compound & theory & remark & barrier height Φ$_{Bn}$ [eV] \\
\hline
BP(001)/PtCoO$_{2}$ interface & ML-r2SCAN with HSE06 band edges & this method failed a lab check & 1.06 \\
TiSb2 on 4H-SiC(000-1) & ML-r2SCAN with HSE06 band edges & this method failed a lab check & 1.41 \\
GaSb(110)/Zr$_{3}$Ga$_{2}$ interface & ML-r2SCAN with HSE06 band edges & this method failed a lab check & 0.28 \\
AlGaAs$_{2}$(110)/HfZn$_{2}$ interface & ML-r2SCAN with HSE06 band edges & this method failed a lab check & 0.76 \\
Hf5Si3 on O-terminated diamond(001) & ML-r2SCAN with HSE06 band edges & this method failed a lab check & 2.95 \\
InAlAs$_{2}$(001)/WN interface & ML-r2SCAN with HSE06 band edges & this method failed a lab check & 0.44 \\
GaN(0001)/YPb$_{3}$ interface & ML-r2SCAN with HSE06 band edges & this method failed a lab check & 1.07 \\
O-terminated diamond(110)/Zr$_{2}$Si interface & ML-r2SCAN with HSE06 band edges & this method failed a lab check & 3.22 \\
Si(001)/Sc$_{3}$RuC$_{4}$ interface & ML-r2SCAN with HSE06 band edges & this method failed a lab check & 0.20 \\
AlN(10-10)/MoNi$_{3}$ interface & ML-r2SCAN with HSE06 band edges & this method failed a lab check & 2.92 \\
ZnTe(001)/MoIr$_{3}$ interface & ML-r2SCAN with HSE06 band edges & this method failed a lab check & 1.54 \\
O-terminated diamond(001)/Pd$_{2}$B interface & ML-r2SCAN with HSE06 band edges & this method failed a lab check & 2.85 \\
ZnO(10-10)/VPt interface & ML-r2SCAN with HSE06 band edges & this method failed a lab check & -0.13 \\
Ge(111)/HfSi$_{2}$ interface & ML-r2SCAN with HSE06 band edges & this method failed a lab check & 0.52 \\
Ge(110)/Mg$_{2}$Cu interface & ML-r2SCAN with HSE06 band edges & this method failed a lab check & 0.58 \\
H-terminated diamond(111)/PtSi interface & ML-r2SCAN with HSE06 band edges & this method failed a lab check & 4.77 \\
GaAs(001)/ScGa$_{2}$ interface & ML-r2SCAN with HSE06 band edges & this method failed a lab check & 0.40 \\
SiGe(001)/ZrNi interface & ML-r2SCAN with HSE06 band edges & this method failed a lab check & 0.49 \\
AgZn on AlN(0001) & ML-r2SCAN with HSE06 band edges & this method failed a lab check & 2.17 \\
Co2Si on CdS(0001) & ML-r2SCAN with HSE06 band edges & this method failed a lab check & 0.10 \\
Nb6C5 on InAlAs2(001) & ML-r2SCAN with HSE06 band edges & this method failed a lab check & 0.45 \\
AlGaN$_{2}$(000-1)/BeCu interface & ML-r2SCAN with HSE06 band edges & this method failed a lab check & 2.03 \\
VRh3 on AlN(0001) & ML-r2SCAN with HSE06 band edges & this method failed a lab check & 3.31 \\
AlGaN$_{2}$(10-10)/Zr$_{6}$FeAl$_{2}$ interface & ML-r2SCAN with HSE06 band edges & this method failed a lab check & 1.56 \\